Task: estimate the ML-r2SCAN result for the (001) surface of Ba2Ta2O7 [Cmcm].
Answer: IP 5.88 eV

Task: estimate the ML-r²SCAN+rVV10 result for a (10-14) slab of CsDyS2 [R-3m] (remark: 4f levels left out).
Answer: IP 4.52 eV